Neural-network predictions for known or invented materials

TlPb2PaBr8 [#10] by ML-r²SCAN+rVV10 => hole mass 4.5 m_e
CaMgP3O2N5 [P21/c], Ni on Mg's site by ML-hybrid DFT (HSE06) (remark: further charges may be stable) => transition level above valence band (0/-1) 3.90 eV
single-layer WSi2N4 on an As (01-12) electrode by ML-r²SCAN+rVV10 => unrelaxed work of separation 0.33 J/m²
a-La0.41Zr0.24Sc0.22Ti0.13O1.685 by ML-DFT (r2SCAN) (remark: a learned potential made the glass) => static dielectric constant 23.8
face-centered cubic Al (100) grown on monoclinic Cu2SiS3 (010) by ML-r²SCAN+rVV10 (remark: this method failed a lab check) => work of separation 0.99 J/m²
C2/m NbTe2(20-1) on Pmmn Cu3Al(100) by ML-r²SCAN+rVV10 (remark: this method failed a lab check) => work of separation 1.01 J/m²
Ba6Nb2O11 [#1] by ML-DFT (r2SCAN) => hole mass 10.3 m_e
EuAl2Te4(201) slab [#125], from the bulk band edges by ML-r²SCAN+rVV10 => ionization potential 4.56 eV
BaAg2Al6 [#123], Vac_Ba migration, path: the easiest by ML-r²SCAN on a learned potential's paths => migration barrier 2.34 eV
Mg4Si3GeAs2P6 [#5] by ML-DFT (r2SCAN) (remark: without LO-TO splitting) => highest zone-center phonon frequency 464 cm⁻¹
Rb2Co(SO4)2·6H2O [P21/c] by ML-r²SCAN+U => mean electron effective mass 39 electron masses
Ca2Pb5Sn3(001) slab [#65] by ML-RPBE => adsorption energy of N by RPBE 0.97 eV
KPuO2(NO3)3 [#15] by ML-r²SCAN+U (remark: without LO-TO splitting) => highest zone-center phonon frequency 1587 cm⁻¹
RaTmP7 [#21], temperature: 300 by ML-DFT (r2SCAN) => mean lattice thermal conductivity with one isotope of each element at 300 K by the Boltzmann equation in r2SCAN 1.59 W/(m K)
KInP2O7 [#14] by ML-hybrid DFT (HSE06) => predicted band gap 6.09 eV
LaVO4 [#180] by ML-hybrid DFT (HSE06) => predicted band gap 4.98 eV
interface between PdAs2 and diamond (111) by ML-r²SCAN with HSE06 band edges (remark: this method failed a lab check) => electron barrier 4.05 eV
Na2Tl2Zn3CdSe6S2 [#31], Na_i migration, ion charge: 1, path: the easiest by ML-r²SCAN on a learned potential's paths => migration barrier 0.26 eV
Mg5SiSb2(100) slab [#119] by ML-r²SCAN+rVV10 => ionization potential 4.22 eV
orthorhombic Ir2Si (010) deposited on cubic NaF (100), coincidence cell 2 by ML-r²SCAN+rVV10 with HSE06 band edges (remark: this method failed a lab check) => electron barrier 4.16 eV
ScNiSb [#216], Te_Sb by ML-hybrid DFT (HSE06) (remark: further charges may be stable) => transition level above valence band (+1/0) 0.33 eV
Zr2Re [#136] by ML-DFT (r2SCAN) => formation energy -0.16 eV per atom
Nb2PIrPd [#139] by ML-DFT-PBEsol => predicted band gap 0.00 eV
bilayer AgInP2Se6 by ML-r²SCAN+rVV10 (remark: this method failed a lab check) => work of separation 0.266 J/m²
Zn2TaO4 [P21/c] by ML-r²SCAN+rVV10 => formation energy -2.27 eV per atom
Cs2MnCl4 [#139] by ML-r²SCAN+U+rVV10 => hole mass 6.5 m_e
NaCl-type NdO(111) slab by ML-DFT-PBEsol => surface energy 1.33 J/m²
BeIn6Te4Se6 [R-3m], neutral Te vacancy, Te-rich by ML-r²SCAN+rVV10 => formation energy 1.50 eV
Cs5Cu2In2ReSe10 [#15] by ML-hybrid DFT (HSE06) => electronic permittivity 4.95
Sr4YGa3Pb2 [#4], 300 K by ML-DFT (r2SCAN) => isotopically pure lattice thermal conductivity 0.80 W/(m K)
Na2BiUO6 [P21/c], neutral O vacancy, O-rich by ML-DFT (r2SCAN) => formation energy 2.10 eV
Mg3Sn2O7 [#36] by ML-hybrid DFT (HSE06) => predicted band gap 4.27 eV